Estimated by a model fitted to DFT

Calculations on the cubic InP(110)/NaCl-type NaI(100) interface with ML-estimated r2SCAN+rVV10 yield a work of separation of 0.22 J/m^2. With ML-estimated r2SCAN+rVV10, we obtain for the CsCl-type TiRe(100)/orthorhombic Nb2C(201) interface a work of separation of 6.56 J/m^2.